Cs4NaCo3F12 (Im-3m)
functional: ML-DFT-r2SCAN
electron effective mass m*: 21.0 m_e

La4NdYSc2S12 (P-1)
functional: ML-DFT-r2SCAN
electron effective mass m*: 1.44 m_e

RhSe₂O₆F₂ (P1̄)
functional: ML-r2SCAN+rVV10
electron effective mass m*: 7.2 m_e

SrLaCuO₃ (Cmcm)
functional: ML-r2SCAN+rVV10
electron effective mass m*: 0.99 m_e

Al₂SeO₂ (C2/m)
functional: ML-r2SCAN+rVV10
electron effective mass m*: 0.43 m_e

Rb₄MgBr₆ (P3̄m1)
functional: ML-r2SCAN+rVV10
electron effective mass m*: 0.38 m_e

ZnSbCl7 (P-4m2)
functional: ML-r2SCAN+rVV10
electron effective mass m*: 0.89 m_e

Cs2U2S5 (Cmce)
functional: ML-r2SCAN+rVV10
electron effective mass m*: 9.6 m_e